# Surrogate-model predictions for possibly hypothetical materials (not simulated directly)

According to ML-r2SCAN+rVV10, HgRh₂S₄ (Fd3̄m) has a mean lattice thermal conductivity with one isotope of each element at 300 K by the Boltzmann equation in r2SCAN of 6.5 W/(m K).